Surrogate-model predictions

Q: What does surrogate HSE06 give for a nearest-neighbor pair of a vacancy on the Zn site and Mo substituting for Zn in B4 ZnO (remark: shallow levels aren't counted)?
A: The position of the +1/0 level above the VBM is 1.48 eV.

Q: What does ML-HSE06 give for the Ba-on-Mg substitution with Sn on the Mg sublattice as its nearest neighbour in rock-salt MgO (remark: shallow levels aren't counted)?
A: The ε(0/-1) − E_V is 6.34 eV.

Q: What does surrogate HSE06 give for B substituting for Zr next to an extra, interstitial Co atom in monoclinic ZrO2 (remark: shallow levels aren't counted)?
A: The +4/+2 level relative to the VBM is 0.34 eV.

Q: What does ML-predicted HSE06 give for a Pt atom occupying a Si site beside a Li atom occupying a Si site in zinc-blende SiGe (an ordered alloy)?
A: The pair binding energy (Li_Si(0) + Pt_Si(+1) → Li_Si–Pt_Si(+1)) is 0.77 eV.